README: all listed values are machine-learned estimates of what the stated method would give and should not be cited as calculations or measurements. Some random noise has been added.

The predicted binding energy (positive if they attract) (between neutral defects) for N_O-C_O in m-HfO2, using estimated HSE06, is 2.0 eV.
Result for the selenium-niobium pair (Se_C–Nbᵢ) in 4H-SiC, estimated HSE06 level, binding energy (positive if they attract) (between neutral defects): about 0.1 eV.
Turning to the lanthanum-on-W substitution as a nearest neighbour of a single molybdenum adatom in single-layer WS₂ (remark: all defects neutral), the estimated HSE06 binding energy amounts to 2.8 eV.
Note on Ta at the Sr position paired with a Sr monovacancy in antiferrodistortive strontium titanate: binding energy (positive if they attract) (between neutral defects) with estimated HSE06 is 3.9 eV.
This section concerns the Ba_Zn–Te_O pair in InGaZnO4 (P2/m, ordered alloy phase), whose binding energy (positive if they attract) (between neutral defects) in estimated HSE06 is -0.24 eV.
System: a vacancy of As next to Ga on B's site in cubic BAs (F-43m); functional: estimated HSE06; pairing energy (neutral pair from neutral constituents, positive = bound): 2.14 eV.
Entry for the chlorine–nickel complex (Cl_i–Ni_i) in gallium monoarsenide: estimated HSE06 complex binding energy (neutral pair from neutral constituents, positive if bound) = about 0.71 eV.
The table lists the estimated HSE06 binding energy Eb (energy cost of separating the pair) for neutral defects for a tin vacancy paired with a boron dopant on a tin site in tetragonal tin monoxide as -0.52 eV.
The predicted pairing energy for neutral pair from neutral constituents (> 0 is attractive) for a Mn–H defect pair (Mn_i–H_i) in 2H-tungsten disulfide, using estimated HSE06, is 1.5 eV.
The predicted pairing energy for neutral pair from neutral constituents (positive means attraction) for a H_i-Mo_i pair in fluorite calcium fluoride, using estimated HSE06, is 0.7 eV.
